{"formula": "cadmium telluride (CdTe)", "sg": "P6422", "case": "interstitial H", "xc": "ML-r²SCAN+rVV10 with HSE06 band edges", "remark": "further charges may be stable", "ε(1+/0) − Ev [eV]": 0.93}
{"formula": "copper vanadium selenide (Cu3VSe4)", "sg": "P-43m", "case": "substitutional Tb impurity at the Cu site", "xc": "ML-hybrid DFT (HSE06)", "remark": "further charges may be stable; 4f levels left out", "ε(1+/0) − Ev [eV]": 0.89}
{"formula": "zirconium oxide (ZrO2)", "sg": "Pbca", "case": "substitutional F impurity at the O site", "xc": "ML-r²SCAN with HSE06 band edges", "remark": "further charges may be stable", "ε(1+/0) − Ev [eV]": 5.00}
{"formula": "BaGeF6", "sg": "R-3m", "case": "S on F's site", "xc": "ML-r²SCAN with HSE06 band edges", "remark": "further charges may be stable", "ε(1+/0) − Ev [eV]": 3.23}
{"formula": "chalcopyrite AlGaP2", "case": "substitutional Mg impurity at the Al site", "xc": "ML-DD-RSH-CAM", "remark": "further charges may be stable", "ε(1+/0) − Ev [eV]": 0.01}
{"formula": "YVO4", "sg": "Cmcm", "case": "Sc on V's site", "xc": "ML-DD-RSH-CAM", "remark": "further charges may be stable", "ε(1+/0) − Ev [eV]": 2.88}
{"formula": "zirconium selenide (ZrSe2)", "sg": "R-3m", "case": "substitutional Nb impurity at the Zr site", "xc": "ML-hybrid DFT (HSE06)", "remark": "further charges may be stable", "ε(1+/0) − Ev [eV]": 0.49}
{"formula": "cadmium zinc tin antimonide (CdZnSn2Sb4)", "sg": "I-4", "case": "substitutional Al impurity at the Zn site", "xc": "ML-r²SCAN with HSE06 band edges", "remark": "further charges may be stable", "ε(1+/0) − Ev [eV]": 0.36}